Predictions of a model fitted to DFT for materials that may not exist.

Calculations on a neutral Se vacancy in Cu2NbSe2 (C2/m) (Se-rich) with ML-r2SCAN+rVV10 yield a ΔEf of 2.95 eV. Calculations on amorphous Sn58Y17Pd16Ta9 with ML-DFT-r2SCAN (remark: a learned potential made the glass; the modulus is about 15% above a fully relaxed glass's) yield a Young's modulus E of 62 GPa. With ML-r2SCAN+rVV10 with HSE06 band edges, we obtain for cubic BaSe(100) with an oP10-CrB4(101) overlayer (remark: this method failed a lab check) an n-type barrier height of 1.00 eV. With ML-DFT-r2SCAN, we obtain for TiC on CdS(0001) an interfacial energy of -0.37 J m-2. Calculations on c-BN(001) contacted by AuIn2 with ML-r2SCAN with HSE06 band edges (remark: this method failed a lab check) yield an n-type barrier height of 3.13 eV. With ML-r2SCAN+rVV10, we obtain for W(110) on OsB2(110) (ruthenium diboride structure) (remark: this method failed a lab check) a W_sep of 5.16 J m-2. Calculations on orthorhombic Ag2Fe3Al2 (Pmmm, #47) with ML-DFT-r2SCAN yield a bulk modulus B of 121 GPa. With ML-DFT-r2SCAN, we obtain for tetragonal TiIr5Si(103) surface (P4/mmm, #123) a surface energy of 2.61 J m-2. Calculations on the junction between KNb0.75Sb0.25O3 and Ba0.5Pb0.5Sn0.25Ti0.75O3, pseudomorphic on SrTiO3(001) with an ML model of a dielectric-dependent hybrid+SOC (remark: this method failed a lab check) yield an Ev(KNb0.75Sb0.25O3) - Ev(Ba0.5Pb0.5Sn0.25Ti0.75O3) of -1.10 eV. Calculations on the junction between β-(In0.25Ga0.75)2O3 and β-AlIn0.25Ga0.75O3, pseudomorphic on β-Al0.5Ga1.5O3(010) with an ML model of a dielectric-dependent hybrid+SOC (remark: this method failed a lab check) yield an Ec(β-AlIn0.25Ga0.75O3) - Ec(β-In0.5Ga1.5O3) of 1.18 eV. With ML-DFT-r2SCAN, we obtain for AlN(0001) contacted by Zr5Si3 an interfacial energy of 2.13 J m-2. Calculations on tetragonal Ba8Sr4Fe9Br3O24 (P4/mmm, #123) with ML-r2SCAN+U yield an E_form of -2.46 eV per atom.